Estimates, from a fitted model

Columns: ML-estimated polycrystalline shear modulus [GPa]; ML-estimated characteristic Debye temperature [kelvin]
GaHI2 | 6.4 122
ClF5 | 5.1 184
V0.1755Fe2.7495Ca0.081Mg0.069Ga1.9Si3O12 | 83 632
CdGa4 | 20.3 217
YbWC2 | 113 374
Au6H2Ho2Se11 | 14.3 148
Pb2Ni | 24.0 166
hexagonal Zr4NiC3 (space group No. 194) | 98 499